Surrogate-model predictions

Cmcm ZrSi(010) on P63/mmc Ti2GaC(0001) | surrogate r2SCAN+rVV10 | interface separation energy 4.42 J/m2
silver(100) deposited on CuAl(001) | surrogate r2SCAN+rVV10 | interface separation energy 2.66 J/m2